Surrogate-model predictions

With ML-estimated r2SCAN+rVV10, we obtain for LaTaO₄(100) on CaZrO₃(001) a work of separation of 1.53 J/m².